# Neural-network predictions for known or invented materials

- Zn0.125Mg0.875S0.25Te0.75/CdSe heterojunction, pseudomorphic on GaAs(001): ML-HSE06 + SOC (remark: this method failed a lab check) electron barrier from the first layer into the second -1.10 eV
- AlAs0.25Sb0.75/In0.4375Al0.5625Sb heterojunction, pseudomorphic on GaAs(110): ML-HSE06 + SOC (remark: this method failed a lab check) electron barrier from the first layer into the second -0.02 eV
- GaAs/GaAs0.375Sb0.625 heterojunction, pseudomorphic on InP(001): ML-HSE06 + SOC (remark: this method failed a lab check) electron barrier from the first layer into the second 0.32 eV
- AlAs0.3125Sb0.6875/AlAs0.1875Sb0.8125 heterojunction, pseudomorphic on InP(001): ML-HSE06 + SOC (remark: this method failed a lab check) electron barrier from the first layer into the second -0.01 eV
- GaAs/In0.4375Al0.5625As0.375P0.625 heterojunction, pseudomorphic on In0.875Al0.125As(001): ML-HSE06 + SOC (remark: this method failed a lab check) electron barrier from the first layer into the second 0.57 eV
- In0.75Ga0.25As/Al0.5625Ga0.4375As0.375Sb0.625 heterojunction, pseudomorphic on InP(001): ML-HSE06 + SOC (remark: this method failed a lab check) electron barrier from the first layer into the second 1.16 eV
- In0.5625Ga0.4375As0.0625Sb0.9375/GaAs0.3125Sb0.6875 on GaAs0.3125Sb0.6875(110): ML-HSE06 + SOC (remark: this method failed a lab check) electron barrier from the first layer into the second -0.01 eV
- Al0.75Ga0.25Sb/InP on Al0.125Ga0.875Sb(110): ML-HSE06 + SOC (remark: this method failed a lab check) electron barrier from the first layer into the second -1.13 eV
- InP/GaAs0.0625Sb0.9375 heterojunction, pseudomorphic on InP(001): ML-HSE06 + SOC (remark: this method failed a lab check) electron barrier from the first layer into the second 0.51 eV
- In0.9375Ga0.0625As0.75P0.25/GaAs0.5P0.5 on GaAs(001): ML-HSE06 + SOC (remark: this method failed a lab check) electron barrier from the first layer into the second 0.75 eV
- In0.1875Al0.4375Ga0.375As/Zn0.875Cd0.125S0.0625Se0.9375 heterojunction, pseudomorphic on InP(001): ML-HSE06 + SOC (remark: this method failed a lab check) electron barrier from the first layer into the second -0.08 eV
- In0.25Ga0.75As/AlAs heterojunction, pseudomorphic on InP(001): ML-HSE06 + SOC (remark: this method failed a lab check) electron barrier from the first layer into the second 0.55 eV
- In0.75Ga0.25As/Si0.46875Ge0.53125 on Si0.875Ge0.125(001): ML-HSE06 + SOC (remark: this method failed a lab check) electron barrier from the first layer into the second 0.37 eV
- In0.6875Al0.125Ga0.1875As0.5Sb0.5/InAs0.75Sb0.25 on GaSb(110): ML-HSE06 + SOC (remark: this method failed a lab check) electron barrier from the first layer into the second -0.38 eV
- In0.9375Al0.0625As0.25P0.75/In0.375Ga0.625As on AlAs0.25Sb0.75(001): ML-HSE06 + SOC (remark: this method failed a lab check) electron barrier from the first layer into the second -0.32 eV
- MgS0.75Te0.25/InP heterojunction, pseudomorphic on ZnSe(001): ML-HSE06 + SOC (remark: this method failed a lab check) electron barrier from the first layer into the second -0.74 eV
- Al0.5625Ga0.4375As0.625Sb0.375/Hg0.5Cd0.5S heterojunction, pseudomorphic on InP(001): ML-HSE06 + SOC (remark: this method failed a lab check) electron barrier from the first layer into the second -1.33 eV
- In0.25Al0.25Ga0.5Sb/In0.625Al0.375Sb heterojunction, pseudomorphic on InSb(110): ML-HSE06 + SOC (remark: this method failed a lab check) electron barrier from the first layer into the second 0.30 eV
- Zn0.9375Mg0.0625S0.5625Se0.4375/AlAs0.125Sb0.875 heterojunction, pseudomorphic on In0.75Al0.25As(001): ML-HSE06 + SOC (remark: this method failed a lab check) electron barrier from the first layer into the second 0.69 eV
- GaAs0.8125P0.1875/GaAs heterojunction, pseudomorphic on GaAs(110): ML-HSE06 + SOC (remark: this method failed a lab check) electron barrier from the first layer into the second -0.06 eV
- GaAs0.1875Sb0.8125/Zn0.875Mg0.125S0.0625Se0.9375 heterojunction, pseudomorphic on In0.1875Al0.8125As(110): ML-HSE06 + SOC (remark: this method failed a lab check) electron barrier from the first layer into the second -0.04 eV
- In0.1875Ga0.8125P/GaAs0.375Sb0.625 heterojunction, pseudomorphic on In0.25Ga0.75As(001): ML-HSE06 + SOC (remark: this method failed a lab check) electron barrier from the first layer into the second 0.07 eV
- In0.1875Ga0.8125As/CdSe heterojunction, pseudomorphic on InP(110): ML-HSE06 + SOC (remark: this method failed a lab check) electron barrier from the first layer into the second 0.04 eV
- Al0.1875Ga0.8125N/In0.1875Al0.125Ga0.6875N heterojunction, pseudomorphic on GaN(0001): ML-HSE06 + SOC (remark: this method failed a lab check) electron barrier from the first layer into the second -0.59 eV